Neural-network predictions for known or invented materials:

ML-DFT (r2SCAN) gives BeZn3Se4 (I-42m) (at 300 K) a lattice heat diffusivity of 8.8 mm²/s.

ML-DFT (r2SCAN) gives Sr3ZnRu2O9 (#194) (at 300 K) a lattice heat diffusivity of 0.79 mm²/s.